Predictions of a model fitted to DFT for materials that may not exist:

Calculations on AuSn$_{4}$ (010)/KN$_{3}$ (112) with ML-r²SCAN+rVV10 with HSE06 band edges (remark: this method failed a lab check) yield a Schottky barrier height for electrons of 3.18 eV.